# Predictions of a model fitted to DFT for materials that may not exist

Task: estimate the ML-r²SCAN result for Sr2Pt4Cu3Fe (P-4m2).
Answer: DOS(E$_F$) 0.331 per eV per atom

Q: What does ML-r²SCAN give for Ir$_9$Ti$_2$Ta$_6$Zr (Cmmm, #65)?
A: The DOS(E$_F$) is 0.707 per eV per atom.

Task: estimate the ML-r²SCAN result for ZnCu$_5$BaP$_2$ (P2/c, #13).
Answer: DOS(E$_F$) 0.277 per eV per atom

Q: What does ML-r²SCAN give for V$_2$TaC$_2$ (Fddd, #70)?
A: The DOS(E$_F$) is 0.545 per eV per atom.

Q: What does ML-r²SCAN give for AcIr2Ga4 (Pnma)?
A: The DOS(E$_F$) is 0.434 per eV per atom.

Q: What does ML-r²SCAN give for Fe$_6$Sc$_5$Hf (Cmmm, #65)?
A: The DOS(E$_F$) is 1.00 per eV per atom.

Q: What does ML-r²SCAN give for Cr$_5$Ta$_3$ (Cmmm, #65)?
A: The DOS(E$_F$) is 0.680 per eV per atom.

Q: What does ML-r²SCAN+rVV10 give for BiNi$_2$Mg (P$\bar{3}$, #147)?
A: The DOS(E$_F$) is 0.520 per eV per atom.

Q: What does ML-r²SCAN give for In$_2$Al$_2$Ba$_3$ (Immm, #71)?
A: The DOS(E$_F$) is 0.630 per eV per atom.

Q: What does ML-r²SCAN give for GaMg$_3$SbS (P$\bar{3}$m1, #164)?
A: The DOS(E$_F$) is 0.159 per eV per atom.

Task: estimate the ML-r²SCAN result for Ni$_6$ScB$_2$C$_2$ (Imm2, #44).
Answer: DOS(E$_F$) 0.516 per eV per atom

Q: What does ML-r²SCAN give for Ta3V8MoRh4 (P-6m2)?
A: The DOS(E$_F$) is 0.698 per eV per atom.

Q: What does ML-r²SCAN give for ZnMnAs (Pnma)?
A: The DOS(E$_F$) is 0.276 per eV per atom.

Task: estimate the ML-r²SCAN result for Pd$_2$Ni$_2$Ga$_3$MgCa$_2$ (R$\bar{3}$, #148).
Answer: DOS(E$_F$) 0.473 per eV per atom

Q: What does ML-r²SCAN give for GaIn$_2$Ni$_4$ (P3m1, #156)?
A: The DOS(E$_F$) is 0.497 per eV per atom.

Q: What does ML-r²SCAN give for CuPdMg (Imma, #74)?
A: The DOS(E$_F$) is 0.307 per eV per atom.